Predictions of a model fitted to DFT for known or invented materials

Calculations on a F self-interstitial in cotunnite F<sub>2</sub>Sr with ML-HSE06 hybrid DFT (remark: further charges may be stable) yield a (0/−) CTL above the VBM of 2.31 eV.

Calculations on an Al-for-Ti substitution in O<sub>3</sub>SnTi (P2<sub>1</sub>/m) with ML-HSE06 hybrid DFT (remark: further charges may be stable) yield a (0/−) CTL above the VBM of 0.57 eV.

Calculations on a Ca-on-Y antisite defect in hexagonal RaCa2Y6O12 (P-6, no. 174) with ML-r2SCAN with HSE06 band edges (remark: further charges may be stable) yield a (0/−) CTL above the VBM of 1.02 eV.

Calculations on a Sn-on-Ta antisite defect in Ba<sub>6</sub>O<sub>18</sub>SnTa<sub>4</sub> (R-3m) with ML-HSE06 hybrid DFT (remark: further charges may be stable) yield a (0/−) CTL above the VBM of 0.53 eV.

Calculations on a C-for-As substitution in As<sub>7</sub>In<sub>8</sub>P (F-43m) with ML-HSE06 hybrid DFT (remark: further charges may be stable) yield a (0/−) CTL above the VBM of 0.03 eV.

With ML-DD-RSH-CAM, we obtain for a C-for-Te substitution in O<sub>2</sub>Te (P2<sub>1</sub>2<sub>1</sub>2<sub>1</sub>) (remark: further charges may be stable) a (0/−) CTL above the VBM of 2.89 eV.

With ML-DD-RSH-CAM, we obtain for a S-on-Sb antisite defect in AsS<sub>2</sub>SbSe (P2<sub>1</sub>) (remark: further charges may be stable) a (0/−) CTL above the VBM of 0.89 eV.

With ML-HSE06 hybrid DFT, we obtain for an interstitial H atom in O<sub>4</sub>Rh<sub>2</sub>Zn spinel (remark: further charges may be stable) a (0/−) CTL above the VBM of 2.46 eV.

Calculations on a Cr-for-Ga substitution in As<sub>4</sub>Ga<sub>4</sub>HgSe (R3m) with ML-HSE06 hybrid DFT (remark: further charges may be stable) yield a (0/−) CTL above the VBM of 0.53 eV.

Calculations on a Mg-for-In substitution in AgAuInO<sub>4</sub>Sc (R3m) with ML-r2SCAN+rVV10 with HSE06 band edges (remark: further charges may be stable) yield a (0/−) CTL above the VBM of 0.15 eV.

Calculations on a Ga-for-Sb substitution in InSb<sub>4</sub>ScSr<sub>3</sub> (Cm) with ML-DD-RSH-CAM (remark: further charges may be stable) yield a (0/−) CTL above the VBM of 0.36 eV.

Calculations on a Nb-for-Th substitution in ClNTh (P4/nmm) with ML-HSE06 hybrid DFT (remark: further charges may be stable) yield a (0/−) CTL above the VBM of 3.27 eV.

With ML-HSE06 hybrid DFT, we obtain for a Ni-for-Na substitution in BH<sub>4</sub>Na (P4<sub>2</sub>/nmc) (remark: further charges may be stable) a (0/−) CTL above the VBM of 6.18 eV.

With ML-HSE06 hybrid DFT, we obtain for a Si-for-vanadium substitution in O<sub>4</sub>ScV (I4<sub>1</sub>/amd) (remark: further charges may be stable) a (0/−) CTL above the VBM of 0.73 eV.

With ML-HSE06 hybrid DFT, we obtain for a N-for-O substitution in Nb<sub>2</sub>O<sub>7</sub>Sn<sub>2</sub> (Cc) (remark: further charges may be stable) a (0/−) CTL above the VBM of 0.33 eV.

With ML-HSE06 hybrid DFT, we obtain for a Fe-for-Sn substitution in stannite-type CdCu<sub>2</sub>SnTe<sub>4</sub> (remark: further charges may be stable) a (0/−) CTL above the VBM of 0.01 eV.